Machine-learning estimates, not calculations

Compound, Theory, Remark, Interfacial work of separation [J m-2]
ZnS(111)B [F-43m] covered by PbI2(0001) [P6_3mc] [4H polytype], ML-predicted r2SCAN+rVV10, -, 0.24
RuAl(110) deposited on LaOCl(001) (matlockite type), ML-predicted r2SCAN+rVV10, this method failed a lab check: a work of adhesion's change between two substrates, 0.59
Co3O4(100) [Fd-3m] covered by PbTiO3(100) [P4mm], ML-predicted r2SCAN+rVV10, -, 2.45
K2PtS2(001) [Immm] covered by CuInS2(101) [I-42d], ML-predicted r2SCAN+rVV10, -, 0.33
TiC(100) [Fm-3m] covered by V3S(110) [I-42m], ML-predicted r2SCAN+rVV10, -, 4.04
Ta3S2(010) [Aem2] covered by SrRuO3(100) [Pnma], ML-predicted r2SCAN+rVV10, -, 1.73
Fe(100) [Im-3m] covered by PaAs2(001) [P4/nmm], ML-predicted r2SCAN+rVV10, -, 3.93
Rb2PtCl6(100) [Fm-3m] covered by Pt2Ge3(201) [Pnma], ML-predicted r2SCAN+rVV10, this method failed a lab check: work of separation, 0.33